Rough figures, taken from calculations and perturbed at random

formula & system & theory & remark & result \\
\hline
polar orthorhombic HfO2 & Ta on Hf's site next to Y on Hf's site & approximate HSE06 & some electrons of Ta_Hf–Y_Hf(-6) may be the host's own; Ta_Hf–Y_Hf(-6) may not be converged; some electrons of Ta_Hf(-5) may be the host's own; Ta_Hf(-5) may not be converged & binding energy (positive if they attract) (Fermi level at the conduction band's bottom) -0.41 eV \\
4H-SiC & vacancy left by a missing C atom directly beside one Si atom in place of a host C atom & approximate HSE06 & Si_C–v_C can rearrange into a lower defect & depth of the +1/0 level below the CBM 1.67 eV \\